Surrogate-model predictions

HfO2 (Pca21), vacancy of Hf next to interstitial O by estimated HSE06 (remark: shallow levels aren't counted) -> transition level above valence band (-4/-6) 3.1 eV